Neural-network predictions for known or invented materials:

With ML-r2SCAN+rVV10, we obtain for the WSi2(110)–1L WSe2 interface a work per unit area to rigidly separate the interface of 0.67 J/m2.
With ML-r2SCAN+rVV10, we obtain for monolayer WS2 on ZrSiTe a work per unit area to rigidly separate the interface of 0.28 J/m2.
With ML-r2SCAN+rVV10, we obtain for monolayer GaSe on Rh(111) a work per unit area to rigidly separate the interface of 1.15 J/m2.
With ML-r2SCAN+rVV10, we obtain for the TaC(100)–1L WSe2 interface a work per unit area to rigidly separate the interface of 0.60 J/m2.
With ML-r2SCAN+rVV10, we obtain for the Ti(10-11)–1L ZrS3 interface a work per unit area to rigidly separate the interface of 6.77 J/m2.
With ML-r2SCAN+rVV10, we obtain for the Mg(10-10)–1L ZrSe2 interface a work per unit area to rigidly separate the interface of 0.80 J/m2.
Calculations on the Zr(0001)–1L ZrSe2 interface with ML-r2SCAN+rVV10 yield a work per unit area to rigidly separate the interface of 2.46 J/m2.
Calculations on monolayer PtS2 on Sc(10-10) with ML-r2SCAN+rVV10 yield a work per unit area to rigidly separate the interface of 6.65 J/m2.